{"formula": "Mg3CrIn4Ag3S12", "sg": "P-1", "xc": "ML-r2SCAN+rVV10", "remark": "without LO-TO splitting", "maximum zone-center phonon frequency (no LO-TO splitting) [cm^-1]": 362}